## LiCuZnGeTe4 (space group I-4, no. 82), neutral zinc monovacancy, Zn-rich
ML-r2SCAN+rVV10 results
formation energy: 1.62 eV

## HfIr (space group Fm-3m, no. 225), neutral iridium monovacancy, Ir-rich
ML-r2SCAN results
formation energy: 1.06 eV

## Ir6Zn2Mn (space group C2/m, no. 12), neutral iridium monovacancy, Ir-rich
ML-r2SCAN results
formation energy: 1.23 eV

## VRh (space group Pm-3m, no. 221), neutral rhodium monovacancy, Rh-rich
ML-r2SCAN results
formation energy: 2.21 eV

## Zr3Ir4Sn4 (space group P-43m), neutral Sn vacancy, Sn-rich
ML-r2SCAN results
formation energy: 3.72 eV

## RbInBr2 (space group P4/mmm, no. 123), neutral bromine monovacancy, Br-rich
ML-r2SCAN+rVV10 results
formation energy: 3.31 eV

## NbZn2P2 (space group Cmcm, no. 63), neutral phosphorus monovacancy, P-rich
ML-r2SCAN+rVV10 results
formation energy: 2.00 eV

## Sr5Ca15Te6S2N8 (space group Pnma, no. 62), neutral nitrogen monovacancy, N-rich
ML-r2SCAN results
formation energy: 2.61 eV

## Mn2GdO4 (space group Pbam, no. 55), neutral gadolinium monovacancy, Gd-rich
ML-r2SCAN results
formation energy: 9.16 eV

## CeSi2C2 (space group I4/m, no. 87), neutral carbon monovacancy, C-rich
ML-r2SCAN+D4 results
formation energy: 1.83 eV

## La2ZnHfO6 (space group R-3), neutral O vacancy, O-rich
ML-r2SCAN results
formation energy: 5.94 eV

## Zr3Cu5 (space group Cmce, no. 64), neutral zirconium monovacancy, Zr-rich
ML-r2SCAN results
formation energy: 2.50 eV

## BiGaS3 (space group Cmc21), neutral S vacancy, S-rich
ML-HSE06+D3 results
formation energy: 2.10 eV

## Ca5Te4S (space group Immm, no. 71), neutral sulfur monovacancy, S-rich
ML-r2SCAN+rVV10 results
formation energy: 5.22 eV

## Ga2Co3Sn4O10 (space group C2/m), neutral O vacancy, O-rich
ML-r2SCAN+U results
formation energy: 3.75 eV

## ThMgAu2Al (space group P4/nmm, no. 129), neutral thorium monovacancy, Th-rich
ML-r2SCAN results
formation energy: 3.36 eV